compound  functional  remark  result
amorphous As45S55  an ML model of a learned potential  -  ρ_mass 3.1 g cm⁻³
non-crystalline As₄₃S₁₅Sb₁₈Te₂₄  ML-r2SCAN with HSE06's shift  a learned potential made the glass; this method failed a lab check  predicted Eg (Tauc) 0.8 eV